The following values are all machine-learning estimates of the named functional's results, rather than calculations or measurements. Some random noise has been added.

For the relaxed film-substrate work of separation for TiN(001) in contact with molybdenum disilicide-structured WSi2(001) across an interface containing oxygen at 0.40 monolayer coverage (remark: this method has passed no lab check, and failed one on pairs that react), the estimated r²SCAN+rVV10 value is 2.3 J/m2.
Estimated DFT-r2SCAN | the TiN(001)/Mo-terminated CuAl2-structured Mo2B(001) interface with hydrogen at an areal density of 9.0 nm^-2 (remark: not checked against measurements) | work of separation | 0.82 J/m2
In this work, the separation energy per unit area (after relaxation, impurity kept on the side that minimizes the energy) for Ni(111) deposited over 7.0 nitrogen atoms per square nanometre on rutile-structured SnO2(110) (remark: this method failed a lab check: a work of adhesion's change between two substrates) at the estimated r²SCAN+rVV10 level is 1.8 J/m2.
At the estimated DFT-r2SCAN level, the relaxed work of separation (cost per unit area of detaching the film, with the impurity on the more favourable face) for the Ir(111)-on-rock salt-structured KCl(001) interface carrying 0.73 ML of chlorine (remark: not checked against measurements) is 0.0 J/m2.
Question: For Cu(111) on zircon-structured HfSiO4(100) with 0.21 ML of boron where the two meet (remark: not checked against measurements), what is the separation energy per unit area (after relaxation, impurity kept on the side that minimizes the energy) in estimated DFT-r2SCAN? Answer: 0.48 J/m2.
The estimated r²SCAN+rVV10 functional places the work of adhesion (energy per area to part the interface into relaxed surfaces, leaving the impurity where the energy is lower) for Cu(111) bonded to CrB-structured VB(101) with boron at 0.08 monolayer coverage in between (remark: this method has passed no lab check, and failed one on pairs that react) at 3.8 J/m2.
If estimated DFT-r2SCAN is used for an overlayer of Sb(0001) on TaN-terminated ε-Fe2N-structured Ta2N(-12-11) with chlorine at 6.9 atoms per nm² at the buried interface (remark: not checked against measurements), the resulting work of separation (relaxed separated slabs minus the joined interface, per unit area, with the impurity on its preferred side) is 0.21 J/m2.
Note that the estimated DFT-r2SCAN work of adhesion (energy per area to part the interface into relaxed surfaces, leaving the impurity where the energy is lower) for Ru(0001) in contact with B-terminated aluminium diboride-structured ZrB2(0001) across an interface containing oxygen impurities at 1.4e15 cm⁻² (remark: not checked against measurements) is 0.7 J/m2.
Method: estimated DFT-r2SCAN; property: relaxed work of adhesion; structure: a layer of Bi(0001) on a substrate of W-terminated CuAl2-structured W2B(001) with hydrogen impurities at 1.3e15 cm⁻² sandwiched between them (remark: not checked against measurements); value: 0.4 J/m2.
Using estimated DFT-r2SCAN, we find that the relaxed adhesion energy (work per area to split the interface, minimized over which surface keeps the impurity) for W(110) in contact with Mo-terminated CuAl2-structured Mo2B(001) across an interface containing sulfur at a dose of 6.5e14 cm^-2 (remark: not checked against measurements) is about 1.6 J/m2.
This section concerns Os(0001)/fluorite-structured CaF2(111) with 0.69 ML of silicon between film and substrate (remark: not checked against measurements), whose film-substrate work of separation (including relaxation, with the impurity remaining on the surface where it is more stable) in estimated DFT-r2SCAN is 0.4 J/m2.
Estimated DFT-r2SCAN puts the work of separation for the Ta(110)-on-rhombohedral oxyfluoride-structured YOF(0001) interface carrying chromium impurities at 9.7e14 cm⁻² (remark: not checked against measurements) at 1.00 J/m2.
